# Values estimated by a neural network for possibly hypothetical materials (not calculations)

Crystal  Method  Remark  Formation energy [eV/atom]
amorphous Na73Ca16Si6Lu5 oxide  ML-r2SCAN+rVV10  a learned potential made the glass  -2.20
amorphous Nb37Al29Si22Ni12 oxide  ML-r2SCAN+rVV10  a learned potential made the glass  -2.87
amorphous Ge26As13In20Te41  ML-r2SCAN+rVV10  a learned potential made the glass  -0.07
amorphous Nb66Mg31Y3 oxide  ML-r2SCAN+rVV10  a learned potential made the glass  -2.93
glassy Si₃₇.₈Al₃.₇O₁₂.₉N₄₅.₆  ML-r2SCAN+rVV10  a learned potential made the glass  -1.45
glassy Al-Ge-Ca-O (cation ratio Al:Ge:Ca = 53:32:15)  ML-r2SCAN+rVV10  a learned potential made the glass  -2.71
glassy Zr-Nb-P-O (cation ratio Zr:Nb:P = 67:19:14)  ML-r2SCAN+rVV10  a learned potential made the glass  -3.31
glassy Ge-Ta-O (cation ratio Ge:Ta = 71:29)  ML-r2SCAN+rVV10  a learned potential made the glass  -2.14
melt-quenched amorphous zirconium-niobium (73 at.% Zr and 27 at.% Nb)  ML-r²SCAN  a learned potential made the glass  0.16
amorphous Ta30Te50Se20  ML-r2SCAN+rVV10  a learned potential made the glass  -0.40
glassy niobium-nitrogen (69 at.% Nb and 31 at.% N, ρ = 3.318 g/cm³)  ML-r2SCAN+rVV10  a learned potential made the glass  -0.26
melt-quenched amorphous scandium (ρ = 3.464 g/cm³)  ML-r2SCAN+rVV10  a learned potential made the glass  0.20
glassy Ti-Nb-O (cation ratio Ti:Nb = 54:46)  ML-r2SCAN+rVV10  a learned potential made the glass  -3.07
melt-quenched amorphous cobalt-copper (77 at.% Co and 23 at.% Cu)  ML-r²SCAN  a learned potential made the glass  0.16
glassy Si₃₁.₈Ba₆Al₅.₂O₁₅.₉N₄₁  ML-r2SCAN+rVV10  a learned potential made the glass  -1.66
glassy La-Al-Zr-O (cation ratio La:Al:Zr = 60:24:16)  ML-r2SCAN+rVV10  a learned potential made the glass  -3.62
amorphous Hf79Pb21 oxide  ML-r2SCAN+rVV10  a learned potential made the glass  -3.34
glassy Si₀.₄₄₉B₀.₃₈₅N₀.₁₆₇:H (22 at.% H, ρ = 2.214 g/cm³)  ML-r2SCAN+rVV10  a learned potential made the glass  -0.09
glassy Zr-Al-Si-O (cation ratio Zr:Al:Si = 67:25:8)  ML-r2SCAN+rVV10  a learned potential made the glass  -3.50
glassy (Zr₀.₈₇Si₀.₁₃)O₂  ML-r2SCAN+rVV10  a learned potential made the glass  -3.57
glassy Al₂₉.₈Si₁₁.₆O₄₀.₅N₁₈.₂  ML-r2SCAN+rVV10  a learned potential made the glass  -2.50
glassy Ge-Ti-Hf-La-O (cation ratio Ge:Ti:Hf:La = 36:31:28:5)  ML-r2SCAN+rVV10  a learned potential made the glass  -2.87
glassy La-Ga-Mg-Ba-O (cation ratio La:Ga:Mg:Ba = 59:23:14:4)  ML-r2SCAN+rVV10  a learned potential made the glass  -3.20
amorphous Ta42Nb26Hf18Ge14 oxide  ML-r2SCAN+rVV10  a learned potential made the glass  -2.91
amorphous Ni58Bi33Al9  ML-r²SCAN  a learned potential made the glass  0.04
glassy SiC₀.₁₃₆ (ρ = 2.503 g/cm³)  ML-r2SCAN+rVV10  a learned potential made the glass  0.27
melt-quenched amorphous zirconium-magnesium-yttrium (68 at.% Zr, 20 at.% Mg and 12 at.% Y)  ML-r²SCAN  a learned potential made the glass  0.15
glassy germanium-antimony-selenium-sulfur (31 at.% Ge, 16 at.% Sb, 12 at.% Se and 41 at.% S)  ML-r2SCAN+rVV10  a learned potential made the glass  -0.16
glassy B₂₁P₁₄O₆₁.₇N₃.₂  ML-r2SCAN+rVV10  a learned potential made the glass  -2.35
glassy Zn-Sn-Ga-O (cation ratio Zn:Sn:Ga = 59:23:18)  ML-r2SCAN+rVV10  a learned potential made the glass  -1.70
amorphous Al35Si26B24Y15 oxide  ML-r2SCAN+rVV10  a learned potential made the glass  -3.09
amorphous La57Ga13Se30  ML-r2SCAN+rVV10  a learned potential made the glass  -1.25